Task: estimate the ML-r2SCAN+rVV10 with HSE06 band edges result for F on Te's site in InTe (R-3m) (in the growth that favours it most) (remark: further charges may be stable).
Answer: formation energy with the Fermi level at midgap 1.3 eV